Estimates, from a fitted model

# ML-estimated band gap [electron-volts]; ML-estimated linear coefficient of thermal expansion [10⁻⁶/K]; ML-estimated formation enthalpy [eV per atom]
CsLuZn0.8Hg0.2S3, 3.13 18.2 -1.69
Mo1 O8 Si1 Y2 (I-4), 3.55 7.6 -3.18
Ce0.46Sm0.54O1.9, 3.18 10.6 -3.78
Mg2MoSO7, 4.72 12.9 -2.26
B1 Na1 O3 Zn1, 3.24 15.4 -2.27
I3 K1 Ni1 (P6_3/mmc), 1.51 30.6 -0.84
NaZrCuS3, 1.51 17.3 -1.39
K1.54Ti7.4Cu0.6O16, 2.41 8.8 -3.10
Rb2Cd2.1Hg0.9Ge2S8, 2.78 15.5 -0.81
P0.2As0.8 (Cmce), 0.15 10.8 0.01
Cd1 N1 Nb1 O2, 2.32 8.0 -1.69
Er0.1Dy0.9OCl, 5.63 15.1 -3.44
Al0.16Sn0.84O2, 4.12 4.6 -2.13
Ge1 O6 Sb2, 3.15 6.9 -1.65
Mn0.05Ni0.95S (Fm-3m), 0.55 14.0 -0.52
I6 K4 Sn1, 2.92 37.9 -1.32